Estimates for ideal, clean interfaces

ML-predicted r²SCAN+rVV10 run on Li2O(110)–TiAl(101) interface (remark: this method failed a lab check: a work of adhesion's change between two substrates) finished: work of separation W_sep = 1.4 J m⁻²
ML-predicted r²SCAN+rVV10 run on Sn(110) on top of cubic GeTe(100) (remark: this method failed a lab check: work of separation) finished: work of separation W_sep = 0.7 J m⁻²
ML-predicted r²SCAN+rVV10 run on P-6m2 MoP(10-11) on Pnma MoGe2(001) finished: work of separation W_sep = 3.5 J m⁻²
ML-predicted r²SCAN+rVV10 run on Cu3Sn(001) on top of TaMoN(001) finished: work of separation W_sep = 1.3 J m⁻²
ML-predicted r²SCAN+rVV10 run on Gd2BiO2(103) on top of SnS(100) (remark: this method failed a lab check: work of separation) finished: work of separation W_sep = 0.6 J m⁻²
ML-predicted r²SCAN+rVV10 run on YB2(11-20) on top of SrTl(110) finished: work of separation W_sep = 2.1 J m⁻²
ML-predicted r²SCAN+rVV10 run on Ni3S2(10-11) on top of SrSnO3(001) (remark: this method failed a lab check: work of separation) finished: work of separation W_sep = 0.9 J m⁻²
ML-predicted r²SCAN+rVV10 run on ZrSiS(001) on top of Ta3B2(111) finished: work of separation W_sep = 2.2 J m⁻²
ML-predicted r²SCAN+rVV10 run on TiW(111) [bcc (111)] on top of Cu2HgSiSe4(010) (remark: this method failed a lab check: work of separation) finished: work of separation W_sep = 2.8 J m⁻²
ML-predicted r²SCAN+rVV10 run on Ag(111) on Ga-ended Ti2GaC(0001) (211 MAX structure) (remark: this method has passed no lab check, and failed one on pairs that react) finished: work of separation W_sep = 2.1 J m⁻²
ML-predicted r²SCAN+rVV10 run on Nb2GaC(0001) on top of BeTe(110) (remark: this method failed a lab check: work of separation) finished: work of separation W_sep = 2.3 J m⁻²
ML-predicted r²SCAN+rVV10 run on B-terminated NbB2(0001)–Re(0001) interface (remark: this method has passed no lab check, and failed one on pairs that react) finished: work of separation W_sep = 5 J m⁻²
ML-predicted r²SCAN+rVV10 run on La(001) on Ni2B(112) (CuAl2 structure) (remark: this method has passed no lab check, and failed one on pairs that react) finished: work of separation W_sep = 3.8 J m⁻²
ML-predicted r²SCAN+rVV10 run on PrHg(100) on top of Zr5Al3C(10-10) finished: work of separation W_sep = 2.4 J m⁻²
ML-predicted r²SCAN+rVV10 run on Cmcm ScGe(010) on C2/m HgCdO2(11-1) (remark: this method failed a lab check: work of separation) finished: work of separation W_sep = 2.6 J m⁻²
ML-predicted r²SCAN+rVV10 run on Pm-3n V3Sb(110) on I41/a CaWO4(112) (remark: this method failed a lab check: work of separation) finished: work of separation W_sep = 2.3 J m⁻²
ML-predicted r²SCAN+rVV10 run on Pnma PtGe(011) on Pnma IrGe(011) finished: work of separation W_sep = 3.1 J m⁻²
ML-predicted r²SCAN+rVV10 run on WC(10-10) on top of PbSe(111) (remark: this method failed a lab check: work of separation) finished: work of separation W_sep = 1 J m⁻²
ML-predicted r²SCAN+rVV10 run on K-terminated KMgF3(001)–Ce(111) interface (remark: this method failed a lab check: a work of adhesion's change between two substrates) finished: work of separation W_sep = 0.6 J m⁻²
ML-predicted r²SCAN+rVV10 run on SrO(100) on top of cubic CdS(100) finished: work of separation W_sep = 0.8 J m⁻²
ML-predicted r²SCAN+rVV10 run on Ni3Sn4(100) on top of SrCO3(101) (remark: this method failed a lab check: work of separation) finished: work of separation W_sep = 0.7 J m⁻²
ML-predicted r²SCAN+rVV10 run on P21/c MoO2(100) on P4/mbm V3B2(100) finished: work of separation W_sep = 3.1 J m⁻²
ML-predicted r²SCAN+rVV10 run on TiAl(001) on top of RbO(013) (remark: this method failed a lab check: work of separation) finished: work of separation W_sep = 0.4 J m⁻²
ML-predicted r²SCAN+rVV10 run on Pnma Ni2Si(001) on P63/mmc WSe2(0001) (remark: this method failed a lab check: work of separation) finished: work of separation W_sep = 0.9 J m⁻²